# Surrogate-model predictions for known or invented materials (not first-principles results)

trigonal Sn2Al7GeSiSb7 (P3m1) / ML-r2SCAN+rVV10 / κ_L (avg., isotopically pure, 300 K, r2SCAN-BTE) 40 W/mK
tetragonal GaLaBa2S5 (I-42m) / ML-r2SCAN+rVV10 / enthalpy of formation -2.1 eV/atom
hexagonal YRbTe2 (P6_3/mmc), Rb vacancy / ML-r2SCAN+rVV10 with HSE06 band edges (remark: further charges may be stable) / transition level ε(+1/0) measured from the VBM 0.0 eV
glassy Si34.3Mg5.6O31.9N28.2 / ML-DFT-r2SCAN (remark: a learned potential made the glass) / dielectric constant κ (static) 7.0
orthorhombic Nb2Ta3Ti(010) surface (Cmmm) / ML-DFT-r2SCAN / surface energy 2.3 J/m^2
amorphous Hf50La42Ta8 oxide / ML-DFT-r2SCAN (remark: a learned potential made the glass) / dielectric constant κ (static) 22
glassy Ca30.2Zr11.4La2.2O56.2 / ML-r2SCAN+rVV10 (remark: a learned potential made the glass) / energy of formation from the elements -3.3 eV/atom
In0.5Ga0.5Sb–Zn0.25Cd0.5625Mg0.1875Te heterointerface, coherently strained to (110)-oriented GaSb / ML-HSE06 + SOC (remark: this method failed a lab check) / conduction-band edge of Zn0.25Cd0.5625Mg0.1875Te above that of In0.5Ga0.5Sb 0.4 eV